compound & space group & system & theory & frequency below which heat is carried (90%) [cm-1] \\
\hline
tetragonal Ag1 Cr2 O8 Y1 & I-4m2 & at T = 300 K & ML-r2SCAN & 177 \\
tetragonal Ge1 O5 Sc2 & I4$_1$/amd & at T = 300 K & ML-r2SCAN & 256 \\
triclinic K1 O9 Si1 V3 W1 & P-1 & at T = 300 K & ML-r2SCAN+U & 211 \\
triclinic Nb1 O6 Pt2 & P1 & at T = 300 K & ML-r2SCAN+U & 145 \\
BeSbTe & P21/c & at 300 K & ML-r2SCAN & 80 \\
rhombohedral La3 Li4 Sc1 Te8 & R-3m & at T = 300 K & ML-r2SCAN+rVV10 & 95 \\
CaAgSbF8 & P4/n & at 300 K & ML-r2SCAN & 281 \\
monoclinic Co1 F3 K1 & C2/m & at T = 300 K & ML-r2SCAN+U & 293 \\
WP5O15 & P21/m & at 300 K & ML-r2SCAN+U & 304 \\
orthorhombic Ac1 Lu2 O14 Pa3 Th1 & P2$_1$2$_1$2$_1$ & at T = 300 K & ML-r2SCAN & 181 \\
orthorhombic Bi1 Gd3 O7 & Cmcm & at T = 300 K & ML-r2SCAN & 244 \\
monoclinic Ba3 In2 Se6 & C2/c & at T = 300 K & ML-r2SCAN+rVV10 & 81 \\
monoclinic Ce1 Cu1 Rb1 S3 & P2$_1$/m & at T = 300 K & ML-r2SCAN+rVV10 & 96 \\
SmScO3 & Pnma & at 300 K & ML-r2SCAN & 250 \\
rhombohedral Ge1 Se5 & R3m & at T = 300 K & ML-r2SCAN+rVV10 & 109 \\
cubic As1 Au1 Sr2 & Fm-3m & at T = 300 K & ML-r2SCAN+rVV10 & 141 \\
tetragonal Ga1 O4 P1 & I4$_1$/a & at T = 300 K & ML-r2SCAN & 166 \\
orthorhombic Cd1 Na2 S4 Si1 & Pmn2$_1$ & at T = 300 K & ML-r2SCAN & 92 \\
rhombohedral B2 Mo1 O6 V1 & R3 & at T = 300 K & ML-r2SCAN+U & 219 \\
tetragonal Ag1 Ga1 Mg2 Se4 & I-42m & at T = 300 K & ML-r2SCAN & 97 \\
tetragonal Au1 Ca2 Cu1 F12 Tc2 & P4/nmm & at T = 300 K & ML-r2SCAN & 253 \\
half-Heusler LiMgAs & - & at T = 300 K & ML-r2SCAN & 149 \\
monoclinic Ca3 Ho2 Mg2 O10 Pt1 & C2/m & at T = 300 K & ML-r2SCAN & 207 \\
AlRuPtF9 & Fmm2 & at 300 K & ML-r2SCAN & 154 \\